These calculated values have been blurred a little, so none is exact.

With approximate r²SCAN, the E_mig along [0 1 0] for diffusion of aluminum-site zinc via aluminum vacancies in θ-Al2O3 (q=-4) (remark: The guest and the vacancy have formal charges of one sign, so they may repel, and be kept together only by the definition) is 2.25 eV.
With the approximate r²SCAN functional, the ΔE_m for 3D migration for Nb migration by the vacancy mechanism in Ru (P63/mmc, hcp, on Ru's site, paired with a vacancy of Ru) works out to 2.79 eV.
Next is diffusion of gallium-site aluminum via gallium vacancies in zinc-blende GaSb (q=-3), where approximate HSE06 puts the ΔE_m for 3D migration at about 2.3 eV.
Approximate r²SCAN predicts the ΔE_m for 3D migration for Zr migration by the interstitial mechanism in Y3Al5O12 (Ia-3d, garnet, charge +4) (remark: In r2SCAN a form with the displaced host atom further from the guest, or the host further rearranged, lies up to 0.2 eV below the lowest compact form) to be 2.07 eV.
Using approximate r²SCAN, we find that the ΔE_m for 3D migration for Hf migration by the vacancy mechanism in GaSb (F-43m, zinc-blende, on Ga's site, paired with a vacancy of Ga, charge -2) (remark: At the lowest form or the saddle a carrier is only weakly bound, and spreads over much of the supercell) is 1.9 eV.
The approximate HSE06 prediction for the ΔE_m for migration in the (1 0 0) plane of migration of the copper interstitial in monoclinic ZrO2 (q=+1) is about 1.35 eV.
Entry for migration of the magnesium interstitial in hexagonal La2O3 (q=+2) (remark: The lowest form's or the saddle's largest moves, in the smaller cell and then in HSE06, add up to over 0.8 Å, so HSE06's value is less sure): approximate r²SCAN ΔE_m for migration in the (0 0 1) plane = 1.0 eV.
What does approximate r²SCAN give for the ΔE_m for 3D migration of migration of the fluorine interstitial in diamond-cubic Si (q=-1)? about 0.60 eV.
For migration of the beryllium interstitial in monoclinic ZrO2 (q=+2), the E_mig along [0 0 1] expected from approximate r²SCAN is about 0.57 eV.
